Predictions of a model fitted to DFT for materials that may not exist (not calculations):

According to ML-DFT (r2SCAN), amorphous Sc51Al26Se23 oxynitride with 20% N (remark: a learned potential made the glass) has a formation energy of -2.7 eV/atom.
According to ML-r2SCAN+rVV10 with HSE06 band edges, rhombohedral Al2O3(0001) contacted by orthorhombic Cu3Sn(100) (remark: this method failed a lab check) has a Schottky barrier height for electrons of 4.9 eV.
According to ML-HSE06+SOC, GaP/AlAs0.0625Sb0.9375 on In0.0625Ga0.9375Sb(001) (remark: this method failed a lab check) has a conduction band lineup (AlAs0.0625Sb0.9375 measured from GaP) of 1.1 eV.
At the ML model of the study of a defect (r2SCAN, against HSE06's band edges, with one trapped carrier's self-interaction removed) level, Ga on Ti's site in Ba3SrTi4O12 (I4mm) (remark: further charges may be stable) shows a defect formation enthalpy at mid-gap EF under the growth conditions most favourable to the defect of 0.0 eV.